Estimates, from a fitted model

W2CuO7's room-temperature ML-estimated melting temperature T_m is 1500 K. F's room-temperature ML-estimated melting temperature T_m is 160 K. Nb0.885B1.92Ga0.08's room-temperature ML-estimated melting temperature T_m is 3100 K. CoC3O3's room-temperature ML-estimated melting temperature T_m is 1100 K. Gd2Pd7's room-temperature ML-estimated melting temperature T_m is 1800 K. Pt0.2Ir0.8's room-temperature ML-estimated melting temperature T_m is 2200 K. Cs1.3Rb0.7's room-temperature ML-estimated melting temperature T_m is 310 K.